Machine-learning estimates, not calculations

## orthorhombic Si2N2O, complex of interstitial Fe and the Be-on-Si substitution at nearest-neighbour separation
ML-predicted HSE06 results
remark: shallow levels aren't counted
position of the -1/-2 level above the VBM: 5.52 eV

## diamond cubic Si (space group Fd-3m), Ba on Si's site next to interstitial H
ML-HSE06 results
remark: shallow levels aren't counted
thermodynamic +1/0 level above the valence band: 0.63 eV